These calculated values have been blurred a little, so none is exact.

Note that the approximate r2SCAN minimum computed energy of the pair at 5.68 Å relative to the pair at its shortest separation (total charge -2) for In on Ge's site next to In on Ge's site in diamond-cubic Ge (Fd-3m) is -0.58 eV.
Approximate HSE06 | Be on Si's site next to S on C's site in 4H-SiC (P63mc) | (+1/0) defect level below the bottom of the conduction band | 3.51 eV
Modelling a bilayer with ScOBr on top of WSi2N4 (remark: this method failed a lab check: barrier for holes) with approximate r²SCAN+rVV10 with HSE06 band edges, one finds that the valence-band offset (WSi2N4 minus ScOBr) is about 2.2 eV.
Q: What is the approximate r²SCAN+rVV10 with HSE06 band edges p-type SBH for the cubic TiW(110) [bcc (110)]/orthorhombic BaZnF4(110) contact (remark: this method failed a lab check: a barrier's change between two metals on one substrate)? A: 5.20 eV.
At the approximate r²SCAN+rVV10 with HSE06 band edges level, the p-type SBH for C2/m TaAs2(10-1) on F-43m YNiSb(110) (remark: this method failed a lab check: a barrier's change between two metals on one substrate) is 0.21 eV.
Applied to the cubic Pd(111)/orthorhombic Y3GaO6(110) contact (remark: this method failed a lab check: a barrier's change between two metals on one substrate), approximate r²SCAN+rVV10 with HSE06 band edges gives the n-type SBH as 2.85 eV.
Here the E_seg (bulk → site) for wide sample 6 of an amorphous Ti0.50(Si,Ge)0.50 contact to Si0.5Ge0.5 with S-for-Si substitution at film site 1 (coordination: 3 Ge, 1 Si) is given by approximate r²SCAN (VASP, unrelaxed) as about -1.80 eV.
We consider the In-Be pair (In_{Ga}–Be_{Ga}) in zinc-blende gallium arsenide (F-43m), for which the approximate HSE06 pairing energy for neutral defects (energy cost of separating the pair) is about 0.2 eV.
What does approximate r2SCAN give for the minimum computed energy of the pair at 4.92 Å relative to the pair at its shortest separation (total charge -2) of the Ti-C pair (Ti_{Hf}–C_{O}) in m-hafnium oxide? 0.8 eV.
Approximate HSE06 puts the pairing energy for neutral defects (energy cost of separating the pair) for C on Si's site next to Ge on Si's site in α-quartz SiO2 (P3221) at -0.03 eV.
Question: For Al on Zn's site next to Si on Ga's site in InGaZnO4 (P2/m, an ordered alloy), what is the pairing energy for neutral defects (energy cost of separating the pair) in approximate HSE06? Answer: about -0.01 eV.
For a bilayer with MgBr2 on top of MoxW1−xSe2 (x = 0.25) (remark: this method failed a lab check: barrier for holes), the valence-band offset (Mo0.25W0.75Se2 minus MgBr2) at the approximate r²SCAN+rVV10 with HSE06 band edges level of theory is about 2.51 eV.
